Approximate values from a learned model for real and hypothetical materials (not simulated directly).

Formula & Space group & System & Theory & Remark & Result \\
\hline
trigonal SnSe₂(0001)/cubic Si(100) & - & - & ML-r2SCAN+rVV10 with HSE06 band edges & - & barrier height for holes going from SnSe₂ to Si -0.25 eV \\
orthorhombic TlScO₂ & Pmmn, no. 59 & temperature: 300 & ML-r²SCAN & - & isotope-pure κ_ph at T = 300 K, averaged over directions (BTE, r2SCAN) 5.0 W/m-K \\
orthorhombic NbPtTe₅ & Cmcm, no. 63 & (001)-oriented surface & ML-r²SCAN & - & E_vac − E_F 4.99 eV \\
tetragonal SrY₂F₈ & P4/nnc, no. 126 & - & ML-HSE06 & - & predicted energy gap 9.39 eV \\
monoclinic Gd₃BiO₃(001)/monoclinic BiVO₄(010) & - & - & ML-r2SCAN+rVV10 with HSE06 band edges & 4f levels left out & barrier height for holes going from Gd₃BiO₃ to BiVO₄ 3.33 eV \\
LaAuSi2 & I41/amd & (116) surface & ML-r²SCAN & - & surface energy per unit area 1.02 J/m^2 \\
rhombohedral Sr₂Hf₇O₁₆ & R3̄, no. 148 & (112̄3)-oriented surface, from the bulk band edges & ML-HSE06 & - & ionisation energy 7.39 eV \\
melt-quenched amorphous In₂₃.₂Si₁₁.₄Nb₂.₂O₆₃.₂ & - & - & ML-r2SCAN+rVV10 & a learned potential made the glass & formation energy -2.26 eV atom⁻¹ \\